* Sr0.5Pb0.5Ti0.75Ge0.25O3/SrGeO3 on NdGaO3(001): an ML model of a dielectric-dependent hybrid+SOC (remark: this method failed a lab check) conduction band offset Ec(second layer) − Ec(first layer) -1.34 eV
* KTa0.5Nb0.5O3/CaHf0.25Sn0.75O3 on K0.5Ag0.5NbO3(001): an ML model of a dielectric-dependent hybrid+SOC (remark: this method failed a lab check) conduction band offset Ec(second layer) − Ec(first layer) 1.77 eV
* Sr0.5Pb0.5TiO3/BaTiO3 on BaZr0.25Ge0.75O3(001): an ML model of a dielectric-dependent hybrid+SOC (remark: this method failed a lab check) conduction band offset Ec(second layer) − Ec(first layer) -0.17 eV
* LaxY1−xScO3 (x = 0.5)/CaHfO3 heterojunction (substrate: LSAT(001)): an ML model of a dielectric-dependent hybrid+SOC (remark: this method failed a lab check) conduction band offset Ec(second layer) − Ec(first layer) -0.16 eV